Estimated by a model fitted to DFT

* monoclinic ZrO2 (P21/c), interstitial K next to interstitial N: ML-HSE06 binding energy associated with K_i(+1) + N_i(+1) → K_i–N_i(+2) 0.13 eV
* bixbyite In2O3, O_i defect paired with an interstitial K atom at nearest-neighbour distance: ML-predicted HSE06 binding energy (positive if they attract) (between neutral defects) 0.4 eV
* quartz-type GeO2, Be_Ge-P_Ge pair: surrogate HSE06 defect-pair binding energy for Be_Ge(-2) + P_Ge(+1) → Be_Ge–P_Ge(-1) 1.65 eV
* wurtzite GaN (P63mc), Li_i interstitial beside interstitial chromium: ML-predicted HSE06 neutral complex dissociation energy 0.43 eV
* antiferrodistortive SrTiO3, nearest-neighbour configuration of Fe on the Ti sublattice and Li at a site normally held by Sr: ML-predicted HSE06 binding energy (positive if they attract) (Fe_Ti(+1) + Li_Sr(-1) → Fe_Ti–Li_Sr(0)) 0.11 eV
* crystalline InGaZnO4, with Ga and Zn ordered in rows, missing Ga atom paired with a Cr atom at an interstitial site: ML-HSE06 binding energy (positive if they attract) (between neutral defects) 6.33 eV
* tetragonal SnO, K occupying one Sn site paired with one Sc atom in place of a host Sn atom at nearest-neighbour distance: ML-predicted HSE06 binding energy (positive if they attract) (between neutral defects) 0.95 eV
* wurtzite AlN (P63mc), one Si atom in place of a host N atom and Na occupying one Al site on neighbouring sites: estimated HSE06 binding energy (positive if they attract) (between neutral defects) 3.73 eV
* CuAu-I ordered InGaAs2 (P-4m2), Mg_In-Sc_Ga pair, an ordered alloy: ML-predicted HSE06 fixed-charge binding energy for Mg_In(-1) + Sc_Ga(0) → Mg_In–Sc_Ga(-1) -0.01 eV
* polar orthorhombic HfO2, first-neighbour pair formed by an extra Li atom between lattice sites and interstitial Mn: ML-HSE06 binding energy (positive if they attract) (Fermi level at the conduction band's bottom) 0.25 eV
* beta-Si3N4 (P63/m), complex of C on the Si sublattice and Ga at a site normally held by N at nearest-neighbour separation: ML-predicted HSE06 fixed-charge binding energy (q = -3) 2.64 eV
* zinc-blende SiGe, Sc substituting for Si immediately neighbouring the C-on-Ge substitution, an ordered alloy: surrogate HSE06 binding energy (positive if they attract) (C_Ge(0) + Sc_Si(-1) → C_Ge–Sc_Si(-1)) 0.78 eV
* rutile SnO2, Be occupying one Sn site next to the Nb-on-Sn substitution: surrogate HSE06 binding energy of the +1 complex 0.52 eV
* rock-salt MgO, P_O-Te_O pair: estimated HSE06 pair binding energy for a Fermi level at the conduction band's bottom 0.46 eV
* ZB GaAs, one Li atom in an interstitial position immediately neighbouring one Li atom in an interstitial position: ML-HSE06 fixed-charge binding energy for Li_i(+1) + Li_i(+1) + 2 e⁻ → Li_i–Li_i(0) -0.12 eV
* hexagonal La2O3, single Ca atom replacing La with S on the O sublattice as its nearest neighbour: surrogate HSE06 stabilization energy of the pair in Ca_La(-1) + S_O(0) → Ca_La–S_O(-1) 0.39 eV
* HfZrO4 (Pc), one Si atom in place of a host O atom and one Te atom in place of a host O atom on neighbouring sites, an ordered alloy: ML-estimated HSE06 binding energy (positive if they attract) (Si_O(+2) + Te_O(0) → Si_O–Te_O(+2)) 1.58 eV
* alpha-Al2O3 (R-3c), substitutional Ca on the Al site paired with Ag on the Al sublattice at nearest-neighbour distance: ML-predicted HSE06 reaction energy gain for Ag_Al(0) + Ca_Al(-1) → Ag_Al–Ca_Al(-1) 0.69 eV
* zinc-blende InP (F-43m), nearest-neighbor pair of interstitial N and a B_In substitution: ML-estimated HSE06 neutral complex dissociation energy 0.73 eV
* silicon, In_Si substitution beside Ag substituting for Si: ML-estimated HSE06 neutral complex dissociation energy 1.4 eV
* 4H-SiC, Ga on C's site next to S on C's site: estimated HSE06 binding energy (positive if they attract) (Ga_C(-1) + S_C(0) → Ga_C–S_C(-1)) 0.25 eV
* zinc-blende GaP (F-43m), one O atom in an interstitial position in the first coordination shell of C on the Ga sublattice: ML-HSE06 neutral binding energy 0.76 eV
* rutile TiO2 (P42/mnm), Al_Ti-Mo_Ti complex: estimated HSE06 binding energy (positive if they attract) (Fermi level at mid-gap) 0.18 eV
* zircon-type HfSiO4, K at an interstitial site adjacent to one Zr atom in place of a host Hf atom: surrogate HSE06 binding energy of the pair in charge state -1 0.53 eV
* beta-Ga2O3 (C2/m), Hf_Ga-Cu_i pair: ML-estimated HSE06 binding energy of the pair in charge state 0 0.86 eV
* ZnTe (F-43m), interstitial Mn beside Y in place of one Zn atom: estimated HSE06 charge-conserving binding energy for Y_Zn(+1) + Mn_i(-1) → Y_Zn–Mn_i(0) 0.63 eV
* alpha-quartz SiO2 (P3221), I substituting for O beside a Br_O substitution: ML-predicted HSE06 fixed-charge binding energy for Br_O(-1) + I_O(0) → Br_O–I_O(-1) 0.77 eV
* sinoite (Si2N2O), In-on-Si substitution and the O monovacancy side by side: ML-estimated HSE06 complex binding energy with E_F at the valence band's top 2.12 eV
* wurtzite ZnO (P63mc), complex of a Ga atom occupying an O site and a Ni atom at an interstitial site: estimated HSE06 charge-neutral pair binding energy 2.45 eV
* C (Fd-3m), Ag_C-Cl_i complex: ML-estimated HSE06 binding energy (positive if they attract) (Fermi level at the conduction band's bottom) 1.92 eV
* 2H-WSe2 (P63/mmc), C on Se's site next to P on Se's site: surrogate HSE06 binding energy for C_Se(-1) + P_Se(-1) → C_Se–P_Se(-2) -0.19 eV
* bulk 2H-WS2, first-neighbour pair formed by a single Ga atom replacing W and one Nb atom in place of a host W atom: ML-predicted HSE06 charge-conserving binding energy for Ga_W(-2) + Nb_W(-1) → Ga_W–Nb_W(-3) -1.02 eV